Surrogate-model predictions for real and hypothetical materials

CaZn(SnO3)2 [R-3], O vacancy, in the growth that favours it most | ML-r2SCAN with HSE06 band edges (remark: further charges may be stable) | charge-state +2 formation energy (E<sub>F</sub> at the VB maximum): -3.47 eV
Sr<sub>2</sub>IBrH<sub>2</sub> [P4mm] | ML-r2SCAN+rVV10 shifted to the HSE06 gap | reciprocal dispersive power: 27.2
Ba<sub>3</sub>CaAg<sub>4</sub>Bi<sub>4</sub>S<sub>12</sub> [Pnma] | ML-r2SCAN shifted to the HSE06 gap | long-wavelength birefringence: 0.091
Y2Mg4Al3Cu4Sn5 [P3] | ML-r2SCAN meta-GGA | K/G: 1.75